The numbers that follow are not calculations or measurements: all are machine-learned estimates of what the specified method would give. Some random noise has been added.

The ML-estimated HSE06 functional places the defect-pair binding energy (all species neutral, positive for attraction) for the defect formed when the Se monovacancy captures an adsorbed B atom in monolayer MoSe2 at about 3.3 eV.
We consider a defect pair in monolayer MoTe2 with F substituting for Mo next to a single Fe adatom, for which the ML-estimated HSE06 neutral complex binding energy is 2.1 eV.
At the ML-estimated HSE06 level, the neutral-pair binding energy (positive when the pair is more stable than its separate neutral parts) for a single Si vacancy next to Te at a site normally held by O in α-quartz SiO2 is about 7.3 eV.
For a system consisting of the nearest-neighbour pair of one Ti atom in an interstitial position and interstitial Zn in AlN, the ML-estimated HSE06 binding energy (separated minus paired, all defects neutral) is 0.69 eV.
